* Ca3Mg2Cu2P4 in P-3m1, (0001) surface: ML-DFT (r2SCAN) surface energy γ 0.73 J/m²
* La₃Sc₃NiOs(100) in #129: ML-r2SCAN+rVV10 workfunction 2.93 eV
* germanium disulphide (GeS₂) in #122, Ca on the Ge site: ML-hybrid DFT (HSE06) (remark: further charges may be stable) acceptor ionization energy (0/-) 1.24 eV
* GaAs₀.₃₇₅P₀.₅Sb₀.₁₂₅/Ga₀.₃₁₂₅Al₀.₆₈₇₅P heterojunction (substrate: GaAs(001)): ML-HSE06 + spin-orbit coupling (remark: this method failed a lab check) conduction band discontinuity ΔE_c (positive if higher in Al₀.₆₈₇₅Ga₀.₃₁₂₅P) -0.44 eV
* glassy GeTeSe (atomic ratio Ge:Te:Se = 4:36:60): ML-DFT (r2SCAN) (remark: a learned potential made the glass) low-frequency dielectric constant 19.1
* W₂CoPt₂(211) in #71: ML-RPBE hydrogen adsorption energy calculated with the RPBE functional -0.54 eV
* Be₆Al₇Fe₄Sb₃Te₆Se₁₀ in #36: ML-hybrid DFT (HSE06) high-frequency dielectric constant ε_∞ 8.00
* InAlAs₂(001)–Nb₆C₅ interface: ML-DFT (r2SCAN) interfacial energy γ 1.18 J/m²
* Fm-3m InTe(110) on P42/mnm SnO2(100): ML-r2SCAN+rVV10 (remark: this method failed a lab check) work of separation per unit area 0.72 J/m²
* RbSmSe2 in R-3m: ML-r2SCAN+rVV10 heat of formation -2.04 eV atom⁻¹
* Mg₃ZnO₄ in #8, Ti on the Zn site, at the chemical potential limit most favorable to the defect: ML-r2SCAN with HSE06 band edges (remark: further charges may be stable) defect formation enthalpy with the Fermi energy at midgap -0.50 eV
* Rb₂LiInAs₂ in #72: ML-r2SCAN+rVV10 m_h* 0.87 m0